Estimates from a network trained on simulations for materials that may not exist (not calculations)

We ran ML-r2SCAN on Zr<sub>0.73</sub>Al<sub>0.17</sub>Si<sub>0.1</sub>O<sub>1.92</sub> glass (remark: a learned potential made the glass) and found that its static dielectric constant is 18.8.
We ran ML-r2SCAN on S<sub>0.79</sub>Te<sub>0.15</sub>Sb<sub>0.06</sub> glass (remark: a learned potential made the glass) and found that its static dielectric constant is 10.1.
We ran ML-r2SCAN on Ta<sub>0.88</sub>Zr<sub>0.06</sub>Hf<sub>0.06</sub>O<sub>2.44</sub> glass (remark: a learned potential made the glass) and found that its static dielectric constant is 19.2.
When Al<sub>0.77</sub>Hf<sub>0.17</sub>Si<sub>0.06</sub>O<sub>1.61</sub> glass is calculated with ML-r2SCAN (remark: a learned potential made the glass), the static dielectric constant is 10.0.
When Sc<sub>0.54</sub>Hf<sub>0.46</sub>O<sub>1.73</sub> glass is calculated with ML-r2SCAN (remark: a learned potential made the glass), the static dielectric constant is 20.1.
When Si<sub>0.55</sub>In<sub>0.25</sub>W<sub>0.2</sub>O<sub>2.08</sub> glass is calculated with ML-r2SCAN (remark: a learned potential made the glass), the static dielectric constant is 6.93.
When S<sub>0.78</sub>Ge<sub>0.17</sub>Sb<sub>0.05</sub> glass is calculated with ML-r2SCAN (remark: a learned potential made the glass), the static dielectric constant is 6.40.
When silicon strontium oxynitride glass (Sr/(Si+Sr) = 0.12, N/(N+O) = 0.22) is calculated with ML-r2SCAN (remark: a learned potential made the glass), the static dielectric constant is 6.13.
We ran ML-r2SCAN on amorphous Si54Co46 oxide (remark: a learned potential made the glass) and found that its static dielectric constant is 6.41.
When Si<sub>0.51</sub>K<sub>0.27</sub>Al<sub>0.13</sub>B<sub>0.09</sub>O<sub>1.48</sub> glass is calculated with ML-r2SCAN (remark: a learned potential made the glass), the static dielectric constant is 5.48.
When strontium aluminum hafnium silicon oxynitride glass (Al/(Sr+Al+Hf+Si) = 0.29, Hf/(Sr+Al+Hf+Si) = 0.29, Si/(Sr+Al+Hf+Si) = 0.11, N/(N+O) = 0.19) is calculated with ML-r2SCAN (remark: a learned potential made the glass), the static dielectric constant is 12.6.
We ran ML-r2SCAN on InZnGaO<sub>x</sub> glass (In:Zn:Ga = 66:19:15) (remark: a learned potential made the glass) and found that its static dielectric constant is 15.1.